Within ML-r2SCAN, ZnNi3Ca2P4 (space group P-4m2, tetragonal) is found to have a stiffness coefficient c44 of 63.8 GPa.